Estimates for ideal, clean interfaces

surrogate r2SCAN+rVV10 run on film of orthorhombic CuTe(001) on tetragonal Pd₄S(100) finished: work of separation = 1.45 J m⁻²
surrogate r2SCAN+rVV10 run on film of tetragonal Ta₂Ni(211) on cubic InTe(110) finished: work of separation = 2.31 J m⁻²
surrogate r2SCAN+rVV10 run on film of tetragonal V₃B₂(100) on tetragonal La₂BiO₂(101) finished: work of separation = 2.24 J m⁻²
surrogate r2SCAN+rVV10 run on film of tetragonal CuAl₂(101) on monoclinic Ca₃WO₆(10-1) (remark: this method failed a lab check: work of separation) finished: work of separation = 1.62 J m⁻²
surrogate r2SCAN+rVV10 run on film of hexagonal Re(10-10) on cubic ScRh₃(100) finished: work of separation = 5.57 J m⁻²
surrogate r2SCAN+rVV10 run on film of cubic NbIr₃(110) on orthorhombic YScO₃(110) (remark: this method failed a lab check: work of separation) finished: work of separation = 1.92 J m⁻²
surrogate r2SCAN+rVV10 run on film of cubic Al(110) on tetragonal YSi₂(001) finished: work of separation = 1.91 J m⁻²
surrogate r2SCAN+rVV10 run on film of cubic TaN(100) on tetragonal CuAu(101) finished: work of separation = 2.2 J m⁻²
surrogate r2SCAN+rVV10 run on P6/mmm YCu5(0001) on Fm-3m InTe(111) finished: work of separation = 1.81 J m⁻²
surrogate r2SCAN+rVV10 run on film of tetragonal Ag₂BaGeS₄(001) on tetragonal CoF₂(100) finished: work of separation = 0.65 J m⁻²
surrogate r2SCAN+rVV10 run on I4/mmm ZrAl3(001) on P63mc InN(10-10) (remark: this method failed a lab check: work of separation) finished: work of separation = 2.54 J m⁻²
surrogate r2SCAN+rVV10 run on interface between Au(001) and KCl(110) (remark: this method failed a lab check: a work of adhesion's change between two substrates) finished: work of separation = 0.47 J m⁻²
surrogate r2SCAN+rVV10 run on film of cubic V₃Sb(110) on rhombohedral GeTe(11-20) (remark: this method failed a lab check: work of separation) finished: work of separation = 3.66 J m⁻²
surrogate r2SCAN+rVV10 run on film of hexagonal CuS(0001) on cubic LaBi(100) finished: work of separation = 1.3 J m⁻²
surrogate r2SCAN+rVV10 run on interface between Cu₃Au(111) and CoSi₂(111) (remark: this method has passed no lab check, and failed one on pairs that react) finished: work of separation = 2.84 J m⁻²
surrogate r2SCAN+rVV10 run on Pm-3m VRh3(100) on P63/mmc Zr(10-10) finished: work of separation = 4.99 J m⁻²
surrogate r2SCAN+rVV10 run on film of trigonal TiSe₂(0001) on SnSe(111) [Cmcm] (remark: this method failed a lab check: work of separation) finished: work of separation = 0.35 J m⁻²
surrogate r2SCAN+rVV10 run on Fm-3m CoSi2(111) on Cmcm Nb2B3(010) finished: work of separation = 4.1 J m⁻²
surrogate r2SCAN+rVV10 run on film of tetragonal BaO₂(001) on cubic NiO(100) finished: work of separation = 0.76 J m⁻²
surrogate r2SCAN+rVV10 run on film of cubic YMg(100) on cubic Cu₃VSe₄(100) (remark: this method failed a lab check: work of separation) finished: work of separation = 2.3 J m⁻²
surrogate r2SCAN+rVV10 run on Pbam Ru5Si3(010) on I4/mmm Hf3Te2(001) finished: work of separation = 1.18 J m⁻²
surrogate r2SCAN+rVV10 run on film of tetragonal BaS₃(101) on InSe(0001) [P6₃/mmc] finished: work of separation = 0.28 J m⁻²
surrogate r2SCAN+rVV10 run on film of cubic Si(110) on cubic C(111) finished: work of separation = 4.79 J m⁻²
surrogate r2SCAN+rVV10 run on P4/mmm FePt(100) on Pnma NiSi(111) finished: work of separation = 4.51 J m⁻²
surrogate r2SCAN+rVV10 run on interface between RuAl(110) and Ti-terminated Ti₃SiC₂(0001) (remark: this method has passed no lab check, and failed one on pairs that react) finished: work of separation = 4.92 J m⁻²
surrogate r2SCAN+rVV10 run on C2/m NbAs2(20-1) on Fm-3m Rb2O(100) (remark: this method failed a lab check: work of separation) finished: work of separation = 0.62 J m⁻²
surrogate r2SCAN+rVV10 run on interface between K(110) and YF₃(111) (remark: this method failed a lab check: a work of adhesion's change between two substrates) finished: work of separation = 0.51 J m⁻²
surrogate r2SCAN+rVV10 run on film of hexagonal TaB₂(0001) on rhombohedral GaGeTe(0001) (remark: this method failed a lab check: work of separation) finished: work of separation = 1.2 J m⁻²
surrogate r2SCAN+rVV10 run on film of orthorhombic Cr₃C(010) on cubic Cr(100) finished: work of separation = 4.71 J m⁻²
surrogate r2SCAN+rVV10 run on film of TaN(10-11) [P-6m2] on hexagonal Dy(10-11) finished: work of separation = 3.36 J m⁻²
surrogate r2SCAN+rVV10 run on film of orthorhombic TaB(010) on cubic Tl₂PtCl₆(100) (remark: this method failed a lab check: work of separation) finished: work of separation = 1.54 J m⁻²
surrogate r2SCAN+rVV10 run on film of orthorhombic Ca₃GeO(121) on orthorhombic Ca₃SiO(100) finished: work of separation = 2.05 J m⁻²